# Predictions of a model fitted to DFT (not first-principles results)

When Fd-3m LaPt2(111) on P63/mcm Mn5Ge3(10-10) is calculated with ML-r²SCAN+rVV10 (remark: this method failed a lab check), the interface separation energy is 2.84 J m-2.
When Rb₂ZrI₄Cl₂ in I4/mmm is calculated with ML-r²SCAN+rVV10, the estimated E_gap is 2.09 eV.
We ran ML-DFT-HSE06 on Dy on Zn's site in Zn2Sn2AsSb3 in C2 (remark: further charges may be stable; 4f levels left out) and found that its acceptor level (0/-1) above Ev is 0.57 eV.
When C10H8ClNSe in P1 is calculated with ML-r²SCAN+rVV10, the hole effective mass is 6.5 m0.